Estimated by a model fitted to DFT

We ran ML-HSE on the O-Te pair (O_N–Te_N) in wurtzite gallium mononitride (remark: shallow levels aren't counted) and found that its transition level above valence band (+2/0) is 3.12 eV.

We ran ML-HSE on the B-B pair (B_W–B_W) in 2H-tungsten(IV) selenide (#194) (remark: shallow levels aren't counted) and found that its transition level above valence band (-1/-2) is 0.64 eV.

We ran surrogate HSE on the Li-Na pair (Li_Si–Na_Si) in beta-trisilicon tetranitride (#176) (remark: shallow levels aren't counted) and found that its transition level above valence band (-4/-5) is 3.36 eV.

We ran ML-estimated HSE on the Ba-Ti pair (Ba_C–Ti_Si) in 4H-carborundum (remark: shallow levels aren't counted) and found that its transition level above valence band (+1/0) is 1.14 eV.

When the In-Fe pair (In_Al–Fe_i) in rhombohedral lanthanum aluminum oxide is calculated with ML-HSE (remark: shallow levels aren't counted), the transition level above valence band (+4/+3) is 0.44 eV.

We ran estimated HSE on the Re-vacancy pair (Re_Hf–Va_Hf) in zircon-type hafnium(IV) silicate (remark: shallow levels aren't counted) and found that its transition level above valence band (+3/+1) is 0.6 eV.

We ran ML-estimated HSE on the Cl-In pair (Cl_O–In_Zr) in m-zirconium oxide (remark: shallow levels aren't counted) and found that its transition level above valence band (0/-1) is 4.94 eV.

We ran ML-HSE on the Lu-vacancy pair (Lu_In–Va_In) in bixbyite indium sesquioxide (remark: shallow levels aren't counted) and found that its transition level above valence band (+1/0) is 0.84 eV.

When the F-S pair (F_O–S_O) in alpha-quartz germanium oxide is calculated with ML-HSE (remark: shallow levels aren't counted), the transition level above valence band (+3/+2) is 0.77 eV.

We ran surrogate HSE on the Si-Sr pair (Si_As–Sr_Ga) in zinc-blende gallium monoarsenide (remark: shallow levels aren't counted) and found that its transition level above valence band (0/-1) is 0.48 eV.

When the C-Sb pair (C_O–Sb_Al) in alpha-aluminium oxide (#167) is calculated with ML-predicted HSE (remark: shallow levels aren't counted), the transition level above valence band (+4/+2) is 2.07 eV.

We ran ML-estimated HSE on the Br-Zr pair (Br_Te–Zr_Cd) in sphalerite-type cadmium(II) telluride (remark: shallow levels aren't counted) and found that its transition level above valence band (+3/+1) is 0.94 eV.

We ran ML-predicted HSE on the B-Y pair (B_Ti–Y_Ti) in anatase (titanium(IV) oxide) (remark: shallow levels aren't counted) and found that its transition level above valence band (0/-1) is 1.29 eV.

We ran ML-predicted HSE on Cl on O's site next to Mn on Y's site in C-type Y2O3 (remark: shallow levels aren't counted) and found that its transition level above valence band (+2/+1) is 1.3 eV.

We ran estimated HSE on interstitial Fe next to interstitial H in monoclinic HfO2 (P21/c) (remark: shallow levels aren't counted) and found that its transition level above valence band (-1/-2) is 5.63 eV.

When the Te-Zn pair (Te_S–Zn_W) in tungstenite (tungsten(IV) sulfide) (#194) is calculated with ML-predicted HSE (remark: shallow levels aren't counted), the transition level above valence band (-1/-2) is 0.87 eV.